Learned estimates of DFT results for known or invented materials (not calculations).

Q: What does ML-r2SCAN+U give for MgAl2CrCu4O8 (P21/c)?
A: The vibrational free energy (600 K) is -29 meV/atom.

Task: estimate the ML-r2SCAN+U result for ZnCoFeF6 (P4_2nm, no. 102).
Answer: vibrational free energy (600 K) -90 meV/atom

Q: What does ML-r2SCAN give for Pt3CuB (R-3m, no. 166)?
A: The vibrational free energy (600 K) is -160 meV/atom.

Task: estimate the ML-r2SCAN+U result for Ba2FeIrO6 (I4/mmm, no. 139).
Answer: vibrational free energy (600 K) -81 meV/atom

Q: What does ML-r2SCAN give for Co(IO3)3 (P6_3, no. 173)?
A: The vibrational free energy (600 K) is -63 meV/atom.

Task: estimate the ML-r2SCAN+rVV10 result for Na2InGaS4 (I-4, no. 82).
Answer: vibrational free energy (600 K) -144 meV/atom

Q: What does ML-r2SCAN+U give for Sr2GaCrO4 (P-3m1, no. 164)?
A: The vibrational free energy (600 K) is -79 meV/atom.

Task: estimate the ML-r2SCAN result for Mg3TiO5 (P-1, no. 2).
Answer: vibrational free energy (600 K) -15 meV/atom

Task: estimate the ML-r2SCAN result for NaRaH3 (Pnma, no. 62).
Answer: vibrational free energy (600 K) -30 meV/atom

Q: What does ML-r2SCAN+rVV10 give for Pu2As6Se8O13 (P-6m2, no. 187)?
A: The vibrational free energy (600 K) is -112 meV/atom.

Q: What does ML-r2SCAN+rVV10 give for Tm2AlNi2Sb3 (R-3, no. 148)?
A: The vibrational free energy (600 K) is -177 meV/atom.

Task: estimate the ML-r2SCAN+rVV10 result for arsenic pentaselenide (As2Se5) (I4/m, no. 87).
Answer: vibrational free energy (600 K) -206 meV/atom

Task: estimate the ML-r2SCAN result for SrSnF6 (R-3, no. 148).
Answer: vibrational free energy (600 K) -125 meV/atom

Q: What does ML-r2SCAN+U give for K2MnGeO4 (Pc, no. 7)?
A: The vibrational free energy (600 K) is -91 meV/atom.

Q: What does ML-r2SCAN give for Ti5CO4 (R-3m, no. 166)?
A: The vibrational free energy (600 K) is -32 meV/atom.

Task: estimate the ML-r2SCAN result for gadolinium zirconate pyrochlore.
Answer: vibrational free energy (600 K) -74 meV/atom